Estimated by a model fitted to DFT

Lu(0001) on top of RuB2(100) | ML-r2SCAN+rVV10 | work of separation 4.3 J/m²
PmPo(100) on top of PbSe(111) | ML-r2SCAN+rVV10 (remark: this method failed a lab check: work of separation) | work of separation 0.8 J/m²